{"formula": "Ti2N2O", "sg": "Cmc21", "case": "antisite N on the O sublattice", "xc": "ML-PBE0", "remark": "further charges may be stable", "(-1/0) CTL above the VBM [eV]": 0.5}
{"formula": "P2O5 (phosphorus pentoxide)", "sg": "Pnma", "case": "C-on-O substitution", "xc": "ML-DD-RSH-CAM", "remark": "further charges may be stable", "(-1/0) CTL above the VBM [eV]": 6.4}
{"formula": "Ba2SeS", "sg": "R-3m", "case": "As-on-S substitution", "xc": "ML-r2SCAN+rVV10 with HSE06 band edges", "remark": "further charges may be stable", "(-1/0) CTL above the VBM [eV]": 1.5}
{"formula": "K2CdSnTe4", "sg": "I-42m", "case": "Au-on-K substitution", "xc": "ML-r2SCAN+rVV10 with HSE06 band edges", "remark": "further charges may be stable", "(-1/0) CTL above the VBM [eV]": 1.3}
{"formula": "Y2Zn2S5", "sg": "P-4m2", "case": "antisite S on the Zn sublattice", "xc": "ML-r2SCAN+rVV10 with HSE06 band edges", "remark": "further charges may be stable", "(-1/0) CTL above the VBM [eV]": 1.1}
{"formula": "BeGaSiN3", "sg": "Cc", "case": "Fe-on-Si substitution", "xc": "ML-r2SCAN with HSE06 band edges", "remark": "further charges may be stable", "(-1/0) CTL above the VBM [eV]": 1.7}
{"formula": "GdVO4 (gadolinium vanadate)", "sg": "I41/a", "case": "antisite vanadium on the Gd sublattice", "xc": "ML-r2SCAN with HSE06 band edges", "remark": "further charges may be stable", "(-1/0) CTL above the VBM [eV]": 3.4}
{"formula": "MgSiO3 (magnesium metasilicate)", "sg": "Pbca", "case": "Al-on-Si substitution", "xc": "ML-r2SCAN with HSE06 band edges", "remark": "further charges may be stable", "(-1/0) CTL above the VBM [eV]": 1.7}